These calculated values have been blurred a little, so none is exact

At the approximate HSE06 level, a substitutional W impurity at the Hf site paired with a substitutional La impurity at the Zr site in ZrHfO4 (Pc) (an ordered alloy) shows a binding energy (energy released on pairing) for (La_Zr–W_Hf) (q = -1) formed from La_Zr (q = -1) + W_Hf (q = 0) of -0.12 eV.

At the approximate HSE06 level, a substitutional N impurity at the O site paired with a substitutional Cl impurity at the O site in cuprite Cu2O (remark: Cl_O–N_O(-1) has rearranged away from the named sites; Cl_O–N_O can rearrange into a lower defect) shows a binding energy (energy released on pairing) for (Cl_O–N_O) (q = -1) formed from Cl_O (q = 0) + N_O (q = -1) of 0.61 eV.

At the approximate HSE06 level, a substitutional Mn impurity at the Ga site in wurtzite GaN (P63mc) shows a (0/−1) thermodynamic transition level above the valence band edge of 1.47 eV.

At the approximate HSE06 level, a Li interstitial defect paired with a substitutional B impurity at the Si site in alpha-quartz SiO2 shows a binding energy (energy released on pairing) for neutral defects of 7.52 eV.

At the approximate HSE06 level, a Cl interstitial defect paired with a Sn substitutional in diamond cubic Si (Fd-3m) (remark: Sn_Si–Cl_i(+1) is lower with its parts further apart) shows a binding energy (energy released on pairing) for (Sn_Si–Cl_i) (q = +1) formed from Sn_Si (q = 0) + Cl_i (q = +1) of -0.13 eV.

According to approximate HSE06, a substitutional Ga impurity at the Zr site paired with a substitutional Ca impurity at the Zr site in monoclinic ZrO2 has a binding energy (energy released on pairing) for (Ca_Zr–Ga_Zr) (q = -3) formed from Ca_Zr (q = -2) + Ga_Zr (q = -1) of -0.34 eV.

At the approximate HSE06 level, a substitutional Sn impurity at the Ge site paired with a substitutional P impurity at the Ge site in zincblende SiGe (an ordered alloy) (remark: P_Ge–Sn_Ge(+1) can rearrange into a lower defect; Sn_Ge(0) can rearrange into a lower defect) shows a binding energy (energy released on pairing) for (P_Ge–Sn_Ge) (q = +1) formed from P_Ge (q = +1) + Sn_Ge (q = 0) of -0.35 eV.

According to approximate HSE06, a substitutional Zr impurity at the Y site in cubic Y2O3 has a (0/−1) thermodynamic transition level above the valence band edge of 5.18 eV.

According to approximate HSE06, Mg on Si's site next to P on C's site in 4H-SiC (P63mc) has a (+2/+1) thermodynamic transition level above the valence band edge of 0.16 eV.

According to approximate HSE06, a substitutional Si impurity at the Hf site paired with a substitutional In impurity at the Hf site in monoclinic HfO2 (remark: the host may rearrange around In_Hf–Si_Hf(+1); the host may rearrange around In_Hf–Si_Hf(+2)) has a (+2/+1) thermodynamic transition level above the valence band edge of 0.19 eV.

According to approximate HSE06, an Al vacancy defect paired with a substitutional Ca impurity at the Al site in w-AlN (remark: Ca_Al–v_Al can rearrange into a lower defect; v_Al can rearrange into a lower defect) has a binding energy (energy released on pairing) for (Ca_Al–Vac_Al) (q = -3) formed from Ca_Al (q = -1) + Vac_Al (q = -2) of -0.16 eV.

At the approximate HSE06 level, Nb on Ti's site next to a vacancy of O in anatase TiO2 (I41/amd) shows a binding energy (energy released on pairing) for (Nb_Ti–Vac_O) (q = +3) formed from Nb_Ti (q = +1) + Vac_O (q = +2) of -0.44 eV.

At the approximate HSE06 level, a substitutional Sn impurity at the In site paired with a substitutional C impurity at the O site in c-In2O3 (remark: C_O–Sn_In(+7) has rearranged away from the named sites; C_O–Sn_In(+7) may not be converged; C_O–Sn_In(+5) may not be converged) shows a (+7/+5) thermodynamic transition level above the valence band edge of 0.64 eV.

At the approximate HSE06 level, Na interstitial migration in garnet Al5Y3O12 (Ia-3d) (q = +1) shows a migration barrier height along [1 -1 1] of 0.04 eV.

According to approximate HSE06, a substitutional Fe impurity at the Al site in α-Al2O3 has a (+2/+1) thermodynamic transition level above the valence band edge of 0.54 eV.

According to approximate HSE06, a substitutional C impurity at the As site paired with a substitutional C impurity at the As site in zincblende AlAs (remark: at or just beyond a band edge in HSE06) has a (−1/−2) thermodynamic transition level above the valence band edge of -0.04 eV.

At the approximate HSE06 level, a substitutional C impurity at the B site paired with a substitutional Al impurity at the B site in hexagonal BN (remark: some electrons of Al_B–C_B(-2) may be the host's own; the host may rearrange around Al_B–C_B(-2)) shows a (−1/−2) thermodynamic transition level above the valence band edge of 5.66 eV.

At the approximate HSE06 level, a substitutional Mg impurity at the In site paired with a substitutional C impurity at the P site in zincblende InP shows a binding energy (energy released on pairing) for Fermi level at the conduction band minimum of -0.29 eV.

According to approximate r2SCAN, Ar interstitial migration in zincblende GaAs (F-43m) (q = 0) has a migration energy (Em) for three-dimensional transport of 0.79 eV.

At the approximate HSE06 level, a substitutional Fe impurity at the Ga site paired with a substitutional F impurity at the O site in β-Ga2O3 (C2/m) shows a (+1/0) thermodynamic transition level below the conduction band edge of 1.08 eV.

According to approximate HSE06, a vacancy of Se next to a vacancy of W in 2H-WSe2 (P63/mmc) (remark: v_Se–v_W(-3) may not be converged) has a binding energy (energy released on pairing) for (Vac_Se–Vac_W) (q = -3) formed from Vac_Se (q = -1) + Vac_W (q = -2) of 1.37 eV.

At the approximate HSE06 level, an oxygen–lanthanum divacancy in rhombohedral AlLaO3 (R-3c) shows a binding energy (energy released on pairing) for (Vac_La–Vac_O) (q = 0) formed from Vac_La (q = -2) + Vac_O (q = +2) of 0.75 eV.

At the approximate HSE06 level, an In substitutional paired with an In substitutional in diamond-cubic Ge shows a binding energy (energy released on pairing) for (In_Ge–In_Ge) (q = 0) formed from In_Ge (q = -1) + In_Ge (q = -1) + 2 h⁺ of 0 eV.

According to approximate HSE06, an In vacancy defect paired with a substitutional Sn impurity at the Ga site in ZnGaInO4 (P2/m) (an ordered alloy) (remark: Sn_Ga–v_In(+2) can rearrange into a lower defect; the host may rearrange around Sn_Ga–v_In(+2); a lower state of Sn_Ga–v_In(+2) may be missing; the host may rearrange around Sn_Ga–v_In(+1); Sn_Ga–v_In can rearrange into a lower defect) has a (+2/+1) thermodynamic transition level above the valence band edge of -0.08 eV.

At the approximate HSE06 level, Sr on La's site next to interstitial H in hexagonal La2O3 (P-3m1) (remark: the host may rearrange around Sr_La–H_i(+1)) shows a (+1/0) thermodynamic transition level above the valence band edge of 0.59 eV.

At the approximate HSE06 level, a vacancy of C next to a vacancy of C in C (Fd-3m) shows a binding energy (energy released on pairing) for (Vac_C–Vac_C) (q = -2) formed from Vac_C (q = -1) + Vac_C (q = -1) of 2.54 eV.

According to approximate r2SCAN, vacancy-mediated Ta diffusion on the Co sublattice in fluorite-type CoSi2 (Fm-3m) has a migration energy (Em) for three-dimensional transport of 3.15 eV.

According to approximate HSE06, an O vacancy defect paired with a substitutional Al impurity at the Sc site in cubic Sc2O3 has a binding energy (energy released on pairing) for (Al_Sc–Vac_O) (q = -1) formed from Al_Sc (q = 0) + Vac_O (q = -1) of 0.51 eV.

At the approximate HSE06 level, a Te vacancy defect paired with a substitutional As impurity at the Te site in sphalerite-type CdTe shows a binding energy (energy released on pairing) for (As_Te–Vac_Te) (q = +1) formed from As_Te (q = -1) + Vac_Te (q = +2) of 0.25 eV.

According to approximate r2SCAN, Cu interstitial migration in wurtzite ZnO (P63mc) (q = +1) has a ΔEm for migration in the (0 0 1) plane of 0.46 eV.

At the approximate HSE06 level, an O vacancy defect paired with a substitutional Al impurity at the Si site in sinoite (Si2N2O) shows a binding energy (energy released on pairing) for (Al_Si–Vac_O) (q = +1) formed from Al_Si (q = -1) + Vac_O (q = +2) of 2.36 eV.

According to approximate HSE06, a substitutional P impurity at the Si site paired with a substitutional Mg impurity at the Si site in beta-Si3N4 has a binding energy (energy released on pairing) for (Mg_Si–P_Si) (q = +1) formed from Mg_Si (q = 0) + P_Si (q = +1) of 1.27 eV.